These calculated values have been blurred a little, so none is exact

Crystal, Symmetry, System, Method, E_bind for F_O⁺¹ + N_O⁺⁴ -> (F_O-N_O)⁺⁵ (> 0 is attractive) [eV]
monoclinic HfO2, P21/c, F on O's site next to N on O's site, approximate HSE06, -1.13